Estimates from a network trained on simulations for possibly hypothetical materials (not first-principles results)

## SrNi2Al5 (Immm, No. 71)
ML-r2SCAN results
optical reflectivity R at 650 nm: 51.6 %

## In3Zr6N4 (P-6m2, No. 187)
ML-r2SCAN results
optical reflectivity R at 650 nm: 54.8 %

## Sc2SiB2 (Cmmm, No. 65)
ML-r2SCAN results
optical reflectivity R at 650 nm: 46.1 %

## NbMo2Al (Fm-3m)
ML-r2SCAN results
optical reflectivity R at 650 nm: 56.1 %

## Ca5Ge4O (R-3m)
ML-r2SCAN results
optical reflectivity R at 650 nm: 34.6 %

## ZnAuAs4 (P21/c)
ML-r2SCAN results
optical reflectivity R at 650 nm: 47.6 %

## YMgGe2 (I422, No. 97)
ML-r2SCAN results
optical reflectivity R at 650 nm: 53.2 %

## YbNiGa5 (P-62m, No. 189)
ML-r2SCAN results
optical reflectivity R at 650 nm: 61.4 %

## TiMoSb3 (P-4c2, No. 116)
ML-r2SCAN results
optical reflectivity R at 650 nm: 50.5 %

## Ba4Y3As2PSe2 (C2/m, No. 12)
ML-r²SCAN+rVV10 results
optical reflectivity R at 650 nm: 16.9 %

## Ca4Pb2Bi (R-3m, No. 166)
ML-r2SCAN results
optical reflectivity R at 650 nm: 46.6 %

## Ag6In5Al (Immm, No. 71)
ML-r2SCAN results
optical reflectivity R at 650 nm: 79.8 %

## Dy2CoSi5Ni9Rh3 (Pmma, No. 51)
ML-r2SCAN results
optical reflectivity R at 650 nm: 58.6 %

## Ti2AlPt (P4/mmm, No. 123)
ML-r2SCAN results
optical reflectivity R at 650 nm: 55.1 %

## Co5SnS2 (I4/mcm)
ML-r2SCAN results
optical reflectivity R at 650 nm: 54.9 %

## Ca6CrGe4As4Pd (P-3m1, No. 164)
ML-r²SCAN+rVV10 results
optical reflectivity R at 650 nm: 38.4 %

## LaScCu5P (C2/c, No. 15)
ML-r2SCAN results
optical reflectivity R at 650 nm: 53.8 %

## La2Y2Ni3As6 (I-42m, No. 121)
ML-r2SCAN results
optical reflectivity R at 650 nm: 46.1 %

## Y3Pd2Ir4 (P-6)
ML-r2SCAN results
optical reflectivity R at 650 nm: 59.3 %

## In2Zn (C2/c, No. 15)
ML-r2SCAN results
optical reflectivity R at 650 nm: 86.9 %

## Ta2NbAl (P42/mmc)
ML-r2SCAN results
optical reflectivity R at 650 nm: 58.6 %

## SrRhIrGe2 (P4/nmm, No. 129)
ML-r2SCAN results
optical reflectivity R at 650 nm: 59.7 %

## CaNiGe (Pnma, No. 62)
ML-r2SCAN results
optical reflectivity R at 650 nm: 49.5 %

## ONiGa4 (Pmma, No. 51)
ML-r2SCAN results
optical reflectivity R at 650 nm: 58.0 %